A fitted model's guesses for materials that may not exist (not first-principles results).

W, dilute Ba solute
functional: ML-DFT-r2SCAN
enthalpy of solution from the pure element: 7.27 eV

Pd, dilute Ru solute
functional: ML-DFT-r2SCAN
enthalpy of solution from the pure element: 0.49 eV